amorphous ZrTeOx (Zr:Te = 84:16) was studied in ML-r2SCAN+rVV10 (remark: a learned potential made the glass), where its density equals 5.5 g/cm³.

Ba0.5Ca0.5TiO3/Ba0.5Sr0.5TiO3 on LaGa0.5Sc0.5O3(001) was studied in an ML model of a dielectric-dependent hybrid with spin–orbit coupling (remark: this method failed a lab check), where its hole barrier from the first layer into the second equals -0.1 eV.

the Mg (0001)–MoB (112) interface was studied in ML-r2SCAN+rVV10 (remark: this method failed a lab check), where its work of separation equals 2.4 J/m².

Within ML-r2SCAN, SrIn9Fe9Co7Pd2 (space group P1) is found to have a shear modulus of 41 GPa.

Within ML-HSE06, O vacancy in CsSrSbO3 (space group P213) (remark: further charges may be stable) is found to have a transition level above valence band (0/-1) of 4.2 eV.

Ca2MnIr2 (space group Immm, no. 71) was studied in ML-r2SCAN, where its plasma frequency equals 3.3 eV.

The Pd–Hf exchange defect in HfPd (space group Cmcm, no. 63) (charge: 0) was studied in ML-r2SCAN, where its energy to exchange two nearby atoms equals 2.5 eV.

Within ML-HSE06, SrSn2Sb2 (space group R-3m) is found to have a predicted band gap of 0.0 eV.